| compound | symmetry | system | theory | result |
|---|---|---|---|---|
| CaMg<sub>3</sub>Co<sub>8</sub> | R3m, No. 160 | - | ML-r2SCAN | log moment slope with log volume 0.57 |
| Li<sub>12</sub>Ca<sub>3</sub>Ce<sub>4</sub>U<sub>2</sub>MnN<sub>15</sub> | P-31m, No. 162 | - | ML-r2SCAN | interband ε2 (2 eV) 2.15 |
| BeYSbSe | R3m, No. 160 | - | ML-r2SCAN+rVV10 | predicted band gap with spin-orbit coupling 0.26 eV |
| AgScTe<sub>2</sub> | R3m, No. 160 | neutral vacant silver site | ML-r2SCAN | change of the net moment by a vacancy 0.002 μB |